# Output of a DFT surrogate for known or invented materials (not simulated directly)

- a-Hf0.72Ti0.28O1.08N0.61: ML-r2SCAN with HSE06's shift (remark: a learned potential made the glass; this method failed a lab check) predicted optical band gap Eg from the Tauc plot 3.22 eV
- Cs2Ag2HfTe4 (C222): ML-HSE06 predicted band gap 2.20 eV